According to ML-r2SCAN+rVV10, a-SiO2-GeO2 (molar ratio 88:12) (remark: a learned potential made the glass) has an elastic modulus (E) of 65 GPa. According to ML-r²SCAN, the hexagonal Pr2IrRh3 (10-11) surface in P6/mmm has an E_vac − E_F of 3.04 eV.